Predictions of a model fitted to DFT for real and hypothetical materials (not calculations):

## ZrRh2 [I4/mmm]
ML-r²SCAN results
resistivity–mean free path product along the best axis: 9.8 ×10⁻¹⁶ Ω m²

## SrLaAl [Cmcm]
ML-r²SCAN results
resistivity–mean free path product along the best axis: 21.2 ×10⁻¹⁶ Ω m²

## LuFe4Si2 [Pnnm]
ML-r²SCAN results
resistivity–mean free path product along the best axis: 16.3 ×10⁻¹⁶ Ω m²

## Ti5Au4 [P63/mcm]
ML-r²SCAN results
resistivity–mean free path product along the best axis: 15.0 ×10⁻¹⁶ Ω m²

## La5Ge3N [P63/mcm]
ML-r²SCAN results
resistivity–mean free path product along the best axis: 275 ×10⁻¹⁶ Ω m²

## Sn6Ir2SeS3 [C2/m]
ML-r2SCAN+rVV10 results
resistivity–mean free path product along the best axis: 29.9 ×10⁻¹⁶ Ω m²

## SnHgBi2 [P-1]
ML-r2SCAN+rVV10 results
resistivity–mean free path product along the best axis: 10.0 ×10⁻¹⁶ Ω m²

## MgRh2Sn [P4/mmm]
ML-r²SCAN results
resistivity–mean free path product along the best axis: 15.4 ×10⁻¹⁶ Ω m²

## GaAl2 [Imm2]
ML-r²SCAN results
resistivity–mean free path product along the best axis: 5.83 ×10⁻¹⁶ Ω m²

## PtNbMnCo [P4mm]
ML-r²SCAN results
resistivity–mean free path product along the best axis: 11.5 ×10⁻¹⁶ Ω m²

## Ir3Ge [Imma]
ML-r²SCAN results
resistivity–mean free path product along the best axis: 12.2 ×10⁻¹⁶ Ω m²

## Mg8Zn2Al [Immm]
ML-r²SCAN results
resistivity–mean free path product along the best axis: 12.5 ×10⁻¹⁶ Ω m²

## BaNaGaIn2 [I-4m2]
ML-r²SCAN results
resistivity–mean free path product along the best axis: 22.0 ×10⁻¹⁶ Ω m²

## La3Rh2Zn2Al4 [Immm]
ML-r²SCAN results
resistivity–mean free path product along the best axis: 17.0 ×10⁻¹⁶ Ω m²

## Fe6AgPd5 [Immm]
ML-r²SCAN results
resistivity–mean free path product along the best axis: 8.6 ×10⁻¹⁶ Ω m²

## Sc2ZrInB [P4/mmm]
ML-r²SCAN results
resistivity–mean free path product along the best axis: 58.0 ×10⁻¹⁶ Ω m²

## YTaIr [P-62m]
ML-r²SCAN results
resistivity–mean free path product along the best axis: 12.2 ×10⁻¹⁶ Ω m²

## HfTiLuRh [P4mm]
ML-r²SCAN results
resistivity–mean free path product along the best axis: 11.5 ×10⁻¹⁶ Ω m²

## Sr4Hf2Al6Cu4Ir3Pd [I-4m2]
ML-r²SCAN results
resistivity–mean free path product along the best axis: 15.4 ×10⁻¹⁶ Ω m²

## Ca2AlGe [P21/m]
ML-r²SCAN results
resistivity–mean free path product along the best axis: 21.8 ×10⁻¹⁶ Ω m²

## La2Ni5Ge4Au5 [P63/mmc]
ML-r²SCAN results
resistivity–mean free path product along the best axis: 13.2 ×10⁻¹⁶ Ω m²

## MgPd4GaAl2 [R-3m]
ML-r²SCAN results
resistivity–mean free path product along the best axis: 9.1 ×10⁻¹⁶ Ω m²

## MgCoRh2 [P-1]
ML-r²SCAN results
resistivity–mean free path product along the best axis: 10.0 ×10⁻¹⁶ Ω m²

## CaLaV3Pt7Rh3 [P3m1]
ML-r²SCAN results
resistivity–mean free path product along the best axis: 17.1 ×10⁻¹⁶ Ω m²